Fm-3m Al(110) on P63/mmc BaAgP(0001) by ML-r2SCAN+rVV10 with HSE06 band edges (remark: this method failed a lab check) -> Schottky barrier Φn 0.89 eV
Ccce AuSn4(010) contact on Pnma Sb2Se3(100) by ML-r2SCAN+rVV10 with HSE06 band edges (remark: this method failed a lab check) -> Schottky barrier Φn 0.24 eV
P6/mmm LaGa2(0001) contact on P21/m V2O5(001) by ML-r2SCAN+rVV10 with HSE06 band edges (remark: this method failed a lab check) -> Schottky barrier Φn 0.13 eV
Pm-3m NbIr3(100) contact on I-42m Cu2ZnGeS4(001) by ML-r2SCAN+rVV10 with HSE06 band edges (remark: this method failed a lab check) -> Schottky barrier Φn 0.81 eV
I41/amd YSi2(001) contact on R-3m B(10-11) by ML-r2SCAN+rVV10 with HSE06 band edges (remark: this method failed a lab check) -> Schottky barrier Φn 1.34 eV
Fm-3m Ag(100) contact on Pnnm CaCl2(100) by ML-r2SCAN+rVV10 with HSE06 band edges (remark: this method failed a lab check) -> Schottky barrier Φn 2.75 eV
Pm-3m Ba3SnO(110) contact on Pnma LaCrO3(100) by ML-r2SCAN+rVV10 with HSE06 band edges (remark: this method failed a lab check) -> Schottky barrier Φn 1.30 eV
Pnma ZrGe(010) contact on R-3 ZnGeO3(10-14) by ML-r2SCAN+rVV10 with HSE06 band edges (remark: this method failed a lab check) -> Schottky barrier Φn 0.43 eV